At the ML-r2SCAN meta-GGA level, Pt6Cu2Ga in P-31m shows a current spin polarisation P of 10 %.